| formula | symmetry | system | functional | remark | result |
|---|---|---|---|---|---|
| Zn2PbAs4 | Pnma, orthorhombic | - | ML-r2SCAN meta-GGA | without LO-TO splitting | top zone-centre optical mode 256 cm^-1 |
| CaPdP2O7 | Imma, orthorhombic | F-for-O substitution (FO), in the growth that favours it most | ML-r2SCAN with HSE06 band edges | further charges may be stable | defect formation energy at mid-gap 1.57 eV |
| Ti3Cu4 on top of c-BN(001) | - | - | ML-r2SCAN meta-GGA | - | energy per unit interface area 2.55 J/m2 |
| Ca3Gd4Cu4O11 | Cmcm, orthorhombic | - | ML-r2SCAN meta-GGA | - | electron effective mass m* 1.25 m_0 |
| Ba8Al10O5(BO3)12 | P-1 | N on O's site | ML-DD-RSH-CAM | further charges may be stable | (0/-1) level relative to the valence band maximum 4.62 eV |
| SiGe (Ge content 90.625%)/InGaAs (In content 50%) (substrate: Zn0.375Cd0.625Se(001)) | - | - | ML-HSE06 with spin–orbit coupling | this method failed a lab check | barrier height for holes going from Si0.09375Ge0.90625 to In0.5Ga0.5As 0.62 eV |
| CuHf2Se6 | C2/m, monoclinic | (20-1) surface | ML-r2SCAN+rVV10 | - | surface formation energy 0.21 J/m2 |
| Ti4V2Si3C3 | C2/c, monoclinic | (11-1) surface | ML-r2SCAN meta-GGA | - | electron work function 3.90 eV |
| tin | R-3m, rhombohedral | dilute Mo solute | ML-r2SCAN+rVV10 | - | heat of solution ΔH_sol from the pure element 2.82 eV |
| Cu | Fm-3m | dilute Ni solute | ML-r2SCAN meta-GGA | - | heat of solution ΔH_sol from the pure element 0.08 eV |
| GaV2O5 | P-1, triclinic | (010) surface, from the bulk band edges | ML-r2SCAN meta-GGA | - | ionization potential 4.98 eV |
| InAlAs (In content 81.25%)/In0.4375Al0.4375Ga0.125As0.875P0.125 (substrate: InP(001)) | - | - | ML-HSE06 with spin–orbit coupling | this method failed a lab check | barrier height for holes going from In0.8125Al0.1875As to In0.4375Al0.4375Ga0.125As0.875P0.125 0.23 eV |
| bilayer CoGeS3 | - | - | ML-r2SCAN+rVV10 | this method failed a lab check | work of separation W_sep 0.296 J/m2 |
| I4/mcm Ta5Ge3(110) on a P63/mmc Pr(0001) substrate | - | - | ML-r2SCAN+rVV10 | this method failed a lab check | W_sep 3.01 J/m2 |
| largely disordered MoTl on amorphous Al2O3 with 7 O/nm² between them | - | - | ML-r2SCAN meta-GGA | a learned potential made the glass; this method failed a lab check | gate electrode EWF 4.90 eV |
| Sr2LaNbO6 | R3, rhombohedral | O vacancy (VO) | ML-DD-RSH-CAM | further charges may be stable | (+1/0) level relative to the valence band maximum 5.19 eV |
| Ba6CuAg2 | P21/c | - | ML-r2SCAN meta-GGA | - | estimated band gap 0.00 eV |
| Na2AgGaF6 | Fm-3m, cubic | - | ML-HSE06 hybrid DFT | - | estimated band gap 4.17 eV |
| amorphous Si21Ge17S41Se21 | - | - | ML-r2SCAN+rVV10 | a learned potential made the glass | Young's modulus of elasticity 16.1 GPa |
| amorphous silicon calcium indium oxynitride (Ca/(Si+Ca+In) = 0.25, In/(Si+Ca+In) = 0.04, N/(N+O) = 0.32) | - | - | ML-r2SCAN with HSE06's shift | a learned potential made the glass; this method failed a lab check | estimated Tauc gap 4.92 eV |
| SrZrO3/Ba0.5Pb0.5Zr0.5Ge0.5O3 (substrate: KTaO3(001)) | - | - | an ML model of a dielectric-dependent hybrid with spin–orbit coupling | this method failed a lab check | barrier height for holes going from SrZrO3 to Ba0.5Pb0.5Zr0.5Ge0.5O3 -0.98 eV |
| CdSSe (Se content 37.5%)/ZnCdS (Zn content 56.25%) (substrate: GaAs(001)) | - | - | ML-HSE06 with spin–orbit coupling | this method failed a lab check | barrier height for holes going from CdS0.625Se0.375 to Zn0.5625Cd0.4375S 0.40 eV |
| LiScCdAgBi2 | P-4m2, tetragonal | - | ML-r2SCAN+rVV10 | - | formation enthalpy -0.38 eV/atom |
| CuTe on top of diamond(001) | - | - | ML-r2SCAN with HSE06 band edges | this method failed a lab check | n-type barrier height 4.21 eV |
| single-layer PbI2 in contact with TaN(110) | - | - | ML-r2SCAN+rVV10 | - | energy per unit area to separate the interface into unrelaxed slabs 2.37 J/m2 |
| Ca5Si3 on top of AlN(0001) | - | - | ML-r2SCAN with HSE06 band edges | this method failed a lab check | n-type barrier height 2.05 eV |
| amorphous strontium silicon oxynitride (Si/(Sr+Si) = 0.3, N/(N+O) = 0.17) | - | - | an ML model of a learned potential | - | mass density ρ_m 4.06 g cm⁻³ |
| manganese titanate | C2/c, monoclinic | - | ML-r2SCAN+U | without LO-TO splitting | top zone-centre optical mode 776 cm^-1 |
| La2SiTe | R-3m, rhombohedral | (10-17) surface | ML-r2SCAN+rVV10 | - | electron work function 3.89 eV |
| ScNbPt2 | P4/mmm, tetragonal | (102) surface | ML-r2SCAN meta-GGA | - | surface formation energy 1.76 J/m2 |
| Al(001)/La-ended La2SiO5(010) (X1 oxyorthosilicate structure) stack | - | - | ML-r2SCAN+rVV10 | this method failed a lab check | W_sep 0.95 J/m2 |
| Sr0.5Pb0.5Zr0.5Sn0.5O3/Sr0.5Pb0.5TiO3 (substrate: LaGaO3(001)) | - | - | an ML model of a dielectric-dependent hybrid with spin–orbit coupling | this method failed a lab check | barrier height for holes going from Sr0.5Pb0.5Zr0.5Sn0.5O3 to Sr0.5Pb0.5TiO3 -0.36 eV |